- Cu16Fe7Sn (space group R-3m): ML-r2SCAN shear modulus 52 GPa
- Co4NiS8Ta (space group C2): ML-r2SCAN shear modulus 38.3 GPa